Surrogate-model predictions

| Formula | Symmetry | Case | Theory | Result |
|---|---|---|---|---|
| InGaZnO4 | P2/m | Ge replacing In next to Mn replacing Ga (Ge_In–Mn_Ga), ordered alloy | surrogate HSE06 | pairing energy for neutral defects (energy cost of separating the pair) 0.04 eV |
| hexagonal GeO2 | - | Hf replacing Ge next to Sn replacing Ge (Hf_Ge–Sn_Ge) | surrogate HSE06 | pairing energy for Fermi level at the host's own trapped hole's level (energy cost of separating the pair) 0.13 eV |
| low quartz (SiO2) | - | Ca replacing Si next to Cu replacing Si (Ca_Si–Cu_Si) | ML-predicted HSE06 | pairing energy for Ca_Si⁰ + Cu_Si⁰ -> (Ca_Si-Cu_Si)⁰ (energy cost of separating the pair) 2.79 eV |
| HfSiO4 | I4_1/amd | Zn replacing Hf next to the H interstitial (Zn_Hf–H_i) | ML-HSE06 | pairing energy for Fermi energy at the valence band edge (energy cost of separating the pair) 0.41 eV |
| zinc-blende ZnS | #216 | B substitutional on Zn adjacent to a Si substitutional on Zn | ML-estimated HSE06 | pairing energy for B_Zn¹⁻ + Si_Zn⁰ -> (B_Zn-Si_Zn)¹⁻ (energy cost of separating the pair) 0.47 eV |
| antiferrodistortive SrTiO3 | - | Fe replacing Ti next to the N interstitial (Fe_Ti–N_i) | ML-HSE06 | pairing energy for neutral defects (energy cost of separating the pair) 1.32 eV |
| hexagonal La2O3 | P-3m1 | C on O's site next to N on O's site | ML-estimated HSE06 | pairing energy for C_O⁰ + N_O¹⁻ -> (C_O-N_O)¹⁻ (energy cost of separating the pair) 0.95 eV |
| diamond cubic Si | - | F interstitial next to the Mn interstitial (F_i–Mn_i) | ML-estimated HSE06 | pairing energy for F_i¹⁺ + Mn_i¹⁺ -> (F_i-Mn_i)²⁺ (energy cost of separating the pair) 0.39 eV |
| wurtzite GaN | P63mc | Si on Ga's site next to interstitial K | ML-HSE06 | pairing energy for Fermi energy at the valence band edge (energy cost of separating the pair) -0.46 eV |
| theta-Al2O3 | C2/m | C replacing O next to the Li interstitial (C_O–Li_i) | ML-HSE06 | pairing energy for C_O²⁻ + Li_i¹⁺ -> (C_O-Li_i)¹⁻ (energy cost of separating the pair) 2.01 eV |
| wurtzite ZnO | - | N replacing O next to Nb replacing Zn (N_O–Nb_Zn) | ML-HSE06 | pairing energy for N_O¹⁻ + Nb_Zn²⁺ -> (N_O-Nb_Zn)¹⁺ (energy cost of separating the pair) 1.7 eV |
| zinc-blende InP | F-43m | Co interstitial next to the Na interstitial (Co_i–Na_i) | surrogate HSE06 | pairing energy for Co_i¹⁺ + Na_i¹⁺ -> (Co_i-Na_i)²⁺ (energy cost of separating the pair) -0.19 eV |
| cubic In2O3 | - | Si replacing O next to a vacant O site (Si_O–Va_O) | ML-HSE06 | pairing energy for Si_O²⁺ + Va_O²⁺ -> (Si_O-Va_O)⁴⁺ (energy cost of separating the pair) -0.35 eV |
| HfZrO4 | Pc | Li replacing Zr next to the H interstitial (Li_Zr–H_i), ordered alloy | ML-predicted HSE06 | pairing energy for Li_Zr³⁻ + H_i¹⁺ -> (Li_Zr-H_i)²⁻ (energy cost of separating the pair) 1.36 eV |
| cubic GaAs | - | Se replacing As next to Si replacing As (Se_As–Si_As) | estimated HSE06 | pairing energy for Se_As¹⁺ + Si_As¹⁻ -> (Se_As-Si_As)⁰ (energy cost of separating the pair) 0.28 eV |
| HfO2 | Pca2_1 | Fe replacing Hf next to Si replacing O (Fe_Hf–Si_O) | ML-estimated HSE06 | pairing energy for Fe_Hf²⁻ + Si_O²⁻ -> (Fe_Hf-Si_O)⁴⁻ (energy cost of separating the pair) -0.06 eV |
| cubic GaP | - | Ti replacing Ga next to the Na interstitial (Ti_Ga–Na_i) | surrogate HSE06 | pairing energy for Ti_Ga¹⁻ + Na_i¹⁺ -> (Ti_Ga-Na_i)⁰ (energy cost of separating the pair) 0.63 eV |
| ZnTe | F-43m | As replacing Zn next to As replacing Zn (As_Zn–As_Zn) | estimated HSE06 | pairing energy for Fermi energy at the valence band edge (energy cost of separating the pair) -0.06 eV |
| cubic BN | - | K replacing B next to O replacing N (K_B–O_N) | estimated HSE06 | pairing energy for K_B²⁻ + O_N¹⁺ -> (K_B-O_N)¹⁻ (energy cost of separating the pair) 3.73 eV |
| tetragonal SnO | - | C replacing Sn next to P replacing Sn (C_Sn–P_Sn) | ML-predicted HSE06 | pairing energy for C_Sn⁰ + P_Sn¹⁺ -> (C_Sn-P_Sn)¹⁺ (energy cost of separating the pair) 0.66 eV |
| zinc-blende SiGe | F-43m | Lu on Si's site next to interstitial Fe, an ordered alloy | estimated HSE06 | pairing energy for neutral defects (energy cost of separating the pair) 0.93 eV |
| 4H-SiC | - | Be replacing Si next to the N interstitial (Be_Si–N_i) | ML-estimated HSE06 | pairing energy for Be_Si¹⁻ + N_i¹⁺ -> (Be_Si-N_i)⁰ (energy cost of separating the pair) 2.85 eV |
| β-Ga2O3 | C2/m | Be replacing Ga next to Mo replacing Ga (Be_Ga–Mo_Ga) | ML-predicted HSE06 | pairing energy for Be_Ga¹⁻ + Mo_Ga³⁺ -> (Be_Ga-Mo_Ga)²⁺ (energy cost of separating the pair) 1.4 eV |
| rutile SnO2 | - | Fe replacing Sn next to In replacing Sn (Fe_Sn–In_Sn) | surrogate HSE06 | pairing energy for Fermi energy at the conduction band edge (energy cost of separating the pair) 0.1 eV |
| CuAu-type InGaAs2 | - | Mn replacing In next to Mo replacing Ga (Mn_In–Mo_Ga), ordered alloy | ML-estimated HSE06 | pairing energy for Fermi energy at mid-gap (energy cost of separating the pair) 0.32 eV |
| wurtzite AlN | P6_3mc | Hf replacing Al next to the Na interstitial (Hf_Al–Na_i) | ML-HSE06 | pairing energy for Hf_Al¹⁻ + Na_i¹⁺ -> (Hf_Al-Na_i)⁰ (energy cost of separating the pair) 1.3 eV |
| C | Fd-3m | Mg on C's site next to interstitial Li | ML-estimated HSE06 | pairing energy for Mg_C²⁻ + Li_i¹⁺ -> (Mg_C-Li_i)¹⁻ (energy cost of separating the pair) 4.25 eV |
| zinc-blende ZnSe | - | H interstitial next to the Na interstitial (H_i–Na_i) | estimated HSE06 | pairing energy for H_i¹⁻ + Na_i¹⁺ -> (H_i-Na_i)⁰ (energy cost of separating the pair) 0.76 eV |
| c-boron arsenide | - | Se-for-As substitution adjacent to a Zn-for-B substitution | ML-estimated HSE06 | pairing energy for neutral defects (energy cost of separating the pair) 2.84 eV |
| sinoite (Si2N2O) | - | vacant O site next to the Mn interstitial (Va_O–Mn_i) | ML-estimated HSE06 | pairing energy for Va_O¹⁻ + Mn_i¹⁻ -> (Va_O-Mn_i)²⁻ (energy cost of separating the pair) 1.69 eV |
| beta-Si3N4 | - | Ag replacing Si next to C replacing Si (Ag_Si–C_Si) | ML-estimated HSE06 | pairing energy for Ag_Si³⁻ + C_Si⁰ -> (Ag_Si-C_Si)³⁻ (energy cost of separating the pair) 0.94 eV |
| wurtzite BeO | - | B replacing Be next to the Cl interstitial (B_Be–Cl_i) | ML-estimated HSE06 | pairing energy for Fermi energy at the valence band edge (energy cost of separating the pair) -0.7 eV |